Machine-learning estimates, not calculations

## ZrSiO₄ [I4₁/amd, no. 141], zinc at the zirconium position paired with hafnium at the zirconium position
ML-DFT-HSE06 results
remark: shallow levels aren't counted
acceptor ionization energy (0/-): 0.93 eV

## anatase TiO₂ [I4₁/amd, no. 141], phosphorus at the titanium position paired with nitrogen at the oxygen position
surrogate DFT-HSE06 results
remark: shallow levels aren't counted
trap level Et − Ev (8+/6+): 1.2 eV

## wurtzite ZnO [P6₃mc, no. 186], zinc-on-oxygen antisite defect paired with beryllium at the zinc position
estimated DFT-HSE06 results
remark: shallow levels aren't counted
trap level Et − Ev (+/0): 2.08 eV

## β-Ga₂O₃, interstitial lithium paired with interstitial hydrogen
ML-estimated DFT-HSE06 results
remark: shallow levels aren't counted
trap level Et − Ev (2+/0): 4.06 eV

## 4H-SiC, germanium at the silicon position paired with silver at the carbon position
ML-DFT-HSE06 results
remark: shallow levels aren't counted
trap level Et − Ev (2-/3-): 2.72 eV

## alpha-quartz GeO₂ [P3₁21, no. 152], tin at the germanium position paired with magnesium at the germanium position
ML-DFT-HSE06 results
remark: shallow levels aren't counted
trap level Et − Ev (-/2-): 3.07 eV

## diamond cubic Si [Fd3̄m, no. 227], substitutional tellurium paired with substitutional palladium
ML-DFT-HSE06 results
remark: shallow levels aren't counted
trap level Et − Ev (2+/+): 0.25 eV

## HfZrO4 [Pc], Cu on Hf's site next to Ge on Zr's site, an ordered alloy
ML-DFT-HSE06 results
remark: shallow levels aren't counted
trap level Et − Ev (+/0): 0.68 eV